Rough figures, taken from calculations and perturbed at random

formula; space group; case; functional; result
monoclinic HfO2; P21/c; C at an O site; approximate HSE06; +3/+1 level, VBM-referenced 2.94 eV
wurtzite GaN; P63mc; F_N-Li_Ga pair; approximate HSE06; binding energy (positive if they attract) (F_N(+2) + Li_Ga(-1) → F_N–Li_Ga(+1)) 2.06 eV
wurtzite AlN; -; vacancy left by a missing N atom and substitutional Hf on the Al site side by side; approximate HSE06; complex binding energy, Hf_Al(+1) + v_N(+1) → Hf_Al–v_N(+2) 0.03 eV
4H-carborundum; -; pair made of a P atom occupying a C lattice site and a vanadium atom occupying a Si lattice site; approximate HSE06; (+1/+2) charge transition level below the CBM 2.1 eV